These calculated values have been blurred a little, so none is exact.

The value we adopt for the approximate r²SCAN+rVV10 with HSE06 band edges hole barrier of an Ir (110) (Fm$\bar{3}$m)/La$_{2}$TiO$_{5}$ (001) (Pnma) stack (remark: this method failed a lab check: a barrier's change between two metals on one substrate) is about 3.27 eV.
According to approximate r²SCAN with HSE06 band edges, the hole barrier for Hf5Si3 on Si(111), with segregated Bi (remark: this method failed its lab check) equals 0.76 eV.
[approximate r²SCAN with HSE06 band edges] The hole barrier for ZrSi2 on Si(001), with segregated In (remark: this method failed its lab check) is 0.92 eV.
Turning to amorphous Al$_{2}$O$_{3}$ covered by Ta$_{3}$Pb (remark: a learned potential made the glass; doubtful), the approximate r²SCAN with HSE06 band edges hole barrier amounts to about 4.5 eV.
For the NiAl (110)–ML arsenene interface (remark: the sheet didn't stay whole; this method failed a lab check: a barrier's change between two contacts, against spectra), we find the approximate r²SCAN+rVV10 with HSE06 band edges hole barrier to be 1.4 eV.
Applied to amorphous Al$_{2}$Hf$_{2}$O$_{7}$/ML MoS$_{2}$ (remark: a learned potential made the glass; this method failed its lab check), approximate r²SCAN with hybrid band edges gives the hole barrier as about 2.4 eV.
In the approximate r²SCAN+rVV10 with HSE06 band edges description of a NdZn (100) (Pm$\bar{3}$m)/ThCl$_{4}$ (001) (I4$_{1}$/amd) stack (remark: this method failed a lab check: a barrier's change between two metals on one substrate; 4f levels left out), the hole barrier is about 4.93 eV.
Next is a La$_{4}$Rh$_{3}$ contact on c-BN (110) (remark: this method failed its lab check), where approximate r²SCAN with HSE06 band edges puts the hole barrier at about 3.58 eV.
The table lists the approximate r²SCAN with HSE06 band edges hole barrier for W3Cd on amorphous ZrO2 (remark: a learned potential made the glass; doubtful) as about 4.06 eV.
Q: What is the approximate r²SCAN+rVV10 with HSE06 band edges hole barrier for P63/mmc Ti3AlC2(0001) on P6322 BaAl2O4(0001) (remark: this method failed a lab check: a barrier's change between two metals on one substrate)? A: 4.75 eV.
When Au on Ge(001) is treated with approximate r²SCAN with HSE06 band edges, the hole barrier is about -0.72 eV.
We report the approximate r²SCAN with HSE06 band edges hole barrier for CaSi on Si(110), with segregated B (remark: this method failed its lab check) as 0.66 eV.
In approximate r²SCAN with HSE06 band edges, the hole barrier associated with a VB$_{2}$ contact on AlSb (001) (remark: this method failed its lab check) is about 0.5 eV.
Checked the approximate r²SCAN with HSE06 band edges hole barrier for a Ti$_{2}$AlC contact on Si (110) (remark: this method failed its lab check) and got 0.8 eV.
In the case of a RuO$_{2}$ contact on ZnO (10$\bar{1}$0) (remark: this method failed its lab check), the hole barrier from approximate r²SCAN with HSE06 band edges is 1.45 eV.
Our approximate r²SCAN with HSE06 band edges estimate of the hole barrier for a CaSi contact on Si (110), with segregated H (remark: this method failed its lab check) is 0.7 eV.
